# Approximate values from a learned model (not first-principles results)

ML-r²SCAN+U predicts that Ca2 O8 V3 [#173] (at 300 K) has a 100 × τ_4ph⁻¹/τ_total⁻¹ for heat-carrying modes of 9.3. ML-DFT-r2SCAN predicts that Au1 Ga8 Mn1 [#83] has a saturation magnetic polarisation J_s of 0.012 T. ML-DFT-r2SCAN predicts that Ba1 La5 [#191] has a solar energy absorption of an opaque layer of 31.1 %. ML-DFT-r2SCAN gives Cr1 Mo6 Pt1 [#123] a P-wave velocity V_P of 6.02 km/s. ML-DFT-r2SCAN gives Mo5Cr4Rh [P4/mmm] a stiffness matrix element C66 of 79.1 GPa. ML-DFT-r2SCAN gives S4 V1 Y2 [#12] a P-wave velocity V_P of 5.73 km/s. ML-r²SCAN+rVV10 predicts that Ba3 H10 N2 O3 [#14] has a CB1–CB2 separation of 0.36 eV. ML-r²SCAN+rVV10 predicts that N1 O1 Sc2 Sr6 [#225] (remark: probably metallic, and in good metals electrons carry most of the heat) has a minimum phonon thermal conductivity of 0.522 W/m·K.